Output of a DFT surrogate for known or invented materials:

BiF6RbSr (Cm, #8); ML-HSE; electronic part of the relative permittivity (εel) 2.40
Bi2K4Mg(10-11) surface (R-3m, #166), from the bulk band edges; ML-r²SCAN; ionization potential 2.59 eV
amorphous SiO2/HfO2 stack with an oxide layer whose cations are 75% samarium and 25% strontium; ML-r²SCAN (remark: a learned potential made the glass; this method failed a lab check; the HfO2 is largely crystalline); Vth shift -0.714 V
Au3Hf4In3Rh8Sn2 (Amm2, #38); ML-r²SCAN; estimated band gap Eg 0.00 eV
Mg2Sn2As3P (C2), Li on Mg's site; ML-r2SCAN+rVV10 with HSE06 band edges (remark: further charges may be stable); (0/−) acceptor level above the valence band 0.03 eV
Sc2BaGaN (P4/mmm); ML-r²SCAN; free-carrier plasma frequency 1.06 eV
AuMgPdSn (F-43m, #216); ML-r²SCAN; E_form -0.47 eV per atom
AgCa2Cl18In2Li4Tl3 (R-3, #148); ML-r2SCAN+rVV10; total (electronic + ionic) dielectric constant 11.2
O3PbV (P321, #150); ML-HSE; estimated band gap Eg 2.86 eV
AmBa2O6Y (P21/c, #14); ML-r²SCAN (remark: without LO-TO splitting); ω_max(Γ) 689 cm-1
Bi gate on amorphous ZrO2; ML-r²SCAN (remark: a learned potential made the glass; this method failed a lab check); effective workfunction Φ_eff 4.38 eV
La4Sn2N (I4/mmm), neutral N vacancy, N-rich; ML-r²SCAN; E_form 3.33 eV
La3Sc (Pm-3m, #221); ML-r2SCAN+rVV10; shear elastic modulus 18.2 GPa
glassy TaNbON (26.9 at.% Ta, 5.1 at.% Nb, 43.5 at.% O and 24.5 at.% N); ML-r2SCAN+rVV10 (remark: a learned potential made the glass); energy of formation ΔEf -2.36 eV per atom
LaSeF (P3m1); ML-r²SCAN; bulk modulus K 74 GPa
Ho2RuZn3 (R-3m, #166), V(Ru) (q = 0), Ru-rich limit; ML-r²SCAN; E_form 1.53 eV